Machine-learning estimates, not calculations

| compound | symmetry | case | theory | remark | result |
|---|---|---|---|---|---|
| rhombohedral LaAlO3 | - | first-neighbour pair formed by a single Zr atom replacing Al and the Ni interstitial | ML-HSE06 | - | energy gain upon Zr_Al(+1) + Ni_i(0) + e⁻ → Zr_Al–Ni_i(0) 0.29 eV |
| SiC | F-43m | Bi_C–V_C complex, q = +2, 3C | ML-estimated r2SCAN | - | migration enthalpy 7.04 eV |
| InP | - | Pd_int(+2), zinc-blende | surrogate r2SCAN | - | migration energy 0.82 eV |
| SiGe, ordered as zinc blende (the real alloy is random) | - | first-neighbour pair formed by substitutional Ga on the Si site and an extra Cu atom between lattice sites | surrogate HSE06 | - | binding energy, neutral complex from neutral partners 1.55 eV |
| alpha-Al2O3 | R-3c | nearest-neighbour configuration of interstitial Cu and Si occupying one Al site | ML-estimated HSE06 | shallow levels aren't counted | location of ε(0/-2) above the valence band edge 7.22 eV |
| α-quartz SiO2 | P3221 | S_O substitutional defect paired with substitutional Hf on the Si site at nearest-neighbour distance | ML-HSE06 | - | pair binding energy (Hf_Si(0) + S_O(+2) → Hf_Si–S_O(+2)) 1.87 eV |
| HfZrO4 | Pc | complex of titanium replacing a hafnium atom and zinc replacing a zirconium atom, an ordered alloy | surrogate HSE06 | - | pair binding energy (Ti_Hf(0) + Zn_Zr(-2) → Ti_Hf–Zn_Zr(-2)) 0.29 eV |
| ZrO2 | - | Mn interstitial, q = +3, tetragonal | ML-estimated HSE06 | - | migration barrier 2.1 eV |